Learned estimates of DFT results for real and hypothetical materials (not simulated directly)

compound; space group; system; method; remark; (0/+) CTL above the VBM [eV]
ZnO; P63mc; Cl on O's site; ML-r2SCAN with HSE06 band edges; further charges may be stable; 2.47